Rough figures, taken from calculations and perturbed at random

Compound & Space group & System & Theory & Remark & Result \\
\hline
monoclinic HfO2 & - & complex of Mg substituting for Hf and Sc substituting for Hf & approximate HSE06 & the host may rearrange around Mg_Hf–Sc_Hf(+1) & transition level above valence band (+1/0) 0.57 eV \\
zinc-blende ZnTe & - & vacant Zn site & approximate HSE06 & - & thermodynamic -1/-2 level above the valence band 0.73 eV \\
Hf0.5Zr0.5O2 in hafnia's polar orthorhombic form, with Hf and Zr in alternate (001) planes & - & La_Hf-V_O pair & approximate HSE06 & - & transition level for +1/0 relative to the VBM 3.55 eV \\
4H-SiC & P63mc & nearest-neighbour configuration of one F atom in place of a host C atom and the F interstitial & approximate HSE06 & - & E(+2/+1) − E_VBM 2.45 eV \\
wurtzite GaN & P63mc & B on Ga's site next to Zn on Ga's site & approximate HSE06 & - & thermodynamic charge transition level (0/-1) from the valence band 0.69 eV \\
2H-AlN & - & nearest-neighbour pair of the Ga-on-Al substitution and an empty N lattice site & approximate HSE06 & - & transition level above valence band (-1/-2) 5.19 eV \\
cubic Y2O3 & - & Si_Y substitution beside Ge replacing an Y atom & approximate HSE06 & - & (+2/0) level measured from the valence band maximum 3.03 eV \\
alpha-quartz GeO2 & P3121 & sulfur in place of one oxygen atom & approximate HSE06 & the host may rearrange around S_O(+2) & E(+2/+1) − E_VBM 1.15 eV \\
zinc-blende GaAs & F-43m & Cu on Ga's site next to Si on Ga's site & approximate HSE06 & - & location of ε(0/-1) above the valence band edge -0.03 eV \\
Si2N2O & Cmc21 & 1NN complex of interstitial H with the O vacancy & approximate HSE06 & - & thermodynamic charge transition level (-1/-2) from the valence band 6.43 eV \\
monoclinic ZrO2 & P21/c & Y substituting for Zr beside a Si atom occupying a Zr site & approximate HSE06 & some electrons of Si_Zr–Y_Zr(-3) may be the host's own & -1/-3 level relative to the VBM 4.66 eV \\
HfSiO4 & I41/amd & substitutional lanthanum on the hafnium sublattice next to lanthanum replacing a hafnium atom & approximate HSE06 & - & energy of the +1/0 transition above the valence band top 0.23 eV \\